Surrogate-model predictions

formula; space group; system; theory; remark; result
4H-silicon carbide; P63mc; pair made of oxygen incorporated on the carbon sublattice and aluminum incorporated on the carbon sublattice; surrogate HSE06; shallow levels aren't counted; (+/0) level relative to the valence band maximum 2.43 eV
β-silicon nitride; -; pair made of chromium at an interstitial site and germanium incorporated on the silicon sublattice; ML-estimated HSE06; shallow levels aren't counted; (3+/2+) level relative to the valence band maximum 0.13 eV
baddeleyite (zirconia); -; pair made of tungsten incorporated on the zirconium sublattice and scandium incorporated on the zirconium sublattice; ML-HSE06; shallow levels aren't counted; (0/-) level relative to the valence band maximum 3.74 eV
wurtzite zinc oxide; P63mc; pair made of a zinc self-interstitial and tin incorporated on the zinc sublattice; surrogate HSE06; shallow levels aren't counted; (4+/2+) level relative to the valence band maximum 1.45 eV
HfZrO4 (HZO); Pc; pair made of silicon incorporated on the hafnium sublattice and copper incorporated on the hafnium sublattice, ordered mixed crystal; estimated HSE06; shallow levels aren't counted; (2-/3-) level relative to the valence band maximum 2.87 eV
InGaZnO4 (IGZO); P2/m; pair made of silicon incorporated on the indium sublattice and sodium incorporated on the indium sublattice, ordered mixed crystal; ML-predicted HSE06; shallow levels aren't counted; (0/-) level relative to the valence band maximum 0.82 eV
monoclinic gallium oxide; -; pair made of phosphorus incorporated on the gallium sublattice and nickel incorporated on the gallium sublattice; estimated HSE06; shallow levels aren't counted; (+/-) level relative to the valence band maximum 4.01 eV
monoclinic HfO2; P21/c; Ca on Hf's site next to interstitial N; surrogate HSE06; shallow levels aren't counted; (+/0) level relative to the valence band maximum 1.61 eV
MgO (magnesium oxide); Fm-3m; pair made of lithium at an interstitial site and iodine incorporated on the oxygen sublattice; ML-estimated HSE06; shallow levels aren't counted; (2+/0) level relative to the valence band maximum 5.71 eV
C; Fd-3m; Be on C's site next to Pd on C's site; ML-estimated HSE06; shallow levels aren't counted; (-/2-) level relative to the valence band maximum 4.74 eV
wurtzite gallium nitride; -; pair made of fluorine at an interstitial site and a gallium antisite on the nitrogen site; estimated HSE06; shallow levels aren't counted; (+/0) level relative to the valence band maximum 1.82 eV
zincblende zinc selenide; -; pair made of fluorine at an interstitial site and silicon incorporated on the zinc sublattice; ML-HSE06; shallow levels aren't counted; (+/-) level relative to the valence band maximum 2.33 eV
2H-aluminum nitride; -; pair made of sodium incorporated on the aluminum sublattice and indium incorporated on the aluminum sublattice; estimated HSE06; shallow levels aren't counted; (-/2-) level relative to the valence band maximum 1.75 eV
alpha-calcium fluoride; -; pair made of oxygen incorporated on the fluorine sublattice and molybdenum incorporated on the calcium sublattice; ML-predicted HSE06; shallow levels aren't counted; (0/-) level relative to the valence band maximum 6.93 eV
corundum (alumina); -; pair made of tellurium incorporated on the oxygen sublattice and iron incorporated on the aluminum sublattice; ML-estimated HSE06; shallow levels aren't counted; (-/2-) level relative to the valence band maximum 7.29 eV
BN (boron nitride); F-43m; pair made of a nitrogen self-interstitial and copper at an interstitial site; ML-HSE06; shallow levels aren't counted; (2+/+) level relative to the valence band maximum 0.77 eV